orthorhombic U2LaO6 (Immm, no. 71) by ML-HSE06 -> estimated bandgap energy 1.16 eV
tetragonal Pr4O8PF (P42/m, no. 84) by ML-HSE06 (remark: 4f levels left out) -> estimated bandgap energy 5.96 eV
Co2Te(SiTe3)2 (C2) by ML-HSE06 -> estimated bandgap energy 0.49 eV
orthorhombic AgGa4As3F16 (Cmmm, no. 65) by ML-HSE06 -> estimated bandgap energy 3.91 eV
orthorhombic CdBaSiO4 (Imma, no. 74) by ML-DD-r²SCANH with spin-orbit coupling -> estimated bandgap energy 5.28 eV
LuO2S (Cmcm) by ML-HSE06 -> estimated bandgap energy 1.61 eV
monoclinic W2Bi6Ag3In4Ac3 (C2/c, no. 15) by ML-HSE06 with spin-orbit coupling -> estimated bandgap energy 0.00 eV
monoclinic AsSb3Te6 (Cm, no. 8) by ML-HSE06 -> estimated bandgap energy 0.42 eV